Within an ML model of an independent-particle absorption spectrum (r²SCAN+rVV10, shifted to HSE06's gap), DyLuI₂O₂ (No. 59) is found to have a real part of the complex refractive index at 589 nm of 2.14.

Within ML-r²SCAN+U shifted to the HSE06 gap, NiCr₂O₄ (No. 227) is found to have a real part of the complex refractive index at 589 nm of 2.24.

Within an ML model of an independent-particle absorption spectrum (r²SCAN, shifted to HSE06's gap), BaZr(LaO3)2 (R-3) is found to have a real part of the complex refractive index at 589 nm of 2.00.

Within ML-r²SCAN+rVV10 shifted to the HSE06 gap, MgBi₂Te₄ (No. 33) is found to have a real part of the complex refractive index at 589 nm of 5.33.

BaBiS₂F (No. 129) was studied in ML-r²SCAN shifted to the HSE06 gap + SOC, where its real part of the complex refractive index at 589 nm equals 3.23.

CsLuTe₂ (No. 166) was studied in ML-r²SCAN+rVV10 shifted to the HSE06 gap, where its real part of the complex refractive index at 589 nm equals 2.72.

Ga5P3Se3 (Pmm2) was studied in ML-r²SCAN shifted to the HSE06 gap, where its real part of the complex refractive index at 589 nm equals 3.04.

BaAl2GeTe6 (P1) was studied in ML-r²SCAN shifted to the HSE06 gap, where its real part of the complex refractive index at 589 nm equals 3.35.

Within ML-r²SCAN shifted to the HSE06 gap, Sr₂Sc₂Al₂Ga₂O₁₁ (No. 2) is found to have a real part of the complex refractive index at 589 nm of 1.82.

VSe₂O₆ (No. 103) was studied in ML-r²SCAN+U shifted to the HSE06 gap, where its real part of the complex refractive index at 589 nm equals 2.01.

Within ML-r²SCAN+U shifted to the HSE06 gap, FrCs₃Mg₄Fe₄F₂₄ (No. 166) is found to have a real part of the complex refractive index at 589 nm of 1.48.

Within ML-r²SCAN+rVV10 shifted to the HSE06 gap, YAl₄N₅ (No. 29) is found to have a real part of the complex refractive index at 589 nm of 2.21.

Within ML-r²SCAN shifted to the HSE06 gap + SOC, RbNa₂SbF₆ (No. 146) is found to have a real part of the complex refractive index at 589 nm of 1.55.

SrCa₂WO₆ (No. 1) was studied in ML-r²SCAN shifted to the HSE06 gap, where its real part of the complex refractive index at 589 nm equals 2.02.

Sr₂ZnGe₂O₇ (No. 13) was studied in ML-r²SCAN shifted to the HSE06 gap, where its real part of the complex refractive index at 589 nm equals 1.74.

Within ML-r²SCAN+U shifted to the HSE06 gap, Mn₂MoO₆ (No. 12) is found to have a real part of the complex refractive index at 589 nm of 2.86.

Within ML-r²SCAN shifted to the HSE06 gap, La₃Ag₂H₆S₆I₅ (No. 26) is found to have a real part of the complex refractive index at 589 nm of 2.26.

SrBiF₅ (No. 14) was studied in ML-r²SCAN shifted to the HSE06 gap, where its real part of the complex refractive index at 589 nm equals 1.68.

Within ML-r²SCAN+U shifted to the HSE06 gap, CeNiSbO6 (P-31c) is found to have a real part of the complex refractive index at 589 nm of 2.55.

C₄H₅BrN₂O (No. 29) was studied in ML-r²SCAN+rVV10 shifted to the HSE06 gap, where its real part of the complex refractive index at 589 nm equals 1.80.

Within ML-r²SCAN shifted to the HSE06 gap, Ag₃NbO₄ (No. 91) is found to have a real part of the complex refractive index at 589 nm of 2.47.

Within ML-r²SCAN+U shifted to the HSE06 gap, CoNbTiO₆ (No. 102) is found to have a real part of the complex refractive index at 589 nm of 2.58.

RbMoSe₂F (No. 11) was studied in ML-r²SCAN shifted to the HSE06 gap, where its real part of the complex refractive index at 589 nm equals 2.88.

RbNa2PSe4 (P-421c) was studied in ML-r²SCAN+rVV10 shifted to the HSE06 gap, where its real part of the complex refractive index at 589 nm equals 2.23.